Machine-learning estimates, not calculations

Pnma Ni3B(011) on Pm-3n Nb3Pt(100) by ML-predicted r2SCAN+rVV10 => separation work 5 J m-2
cubic Ir(111) grown on SiO2(001) (P41212) by ML-predicted r2SCAN+rVV10 (remark: this method failed a lab check: work of separation) => separation work 1.8 J m-2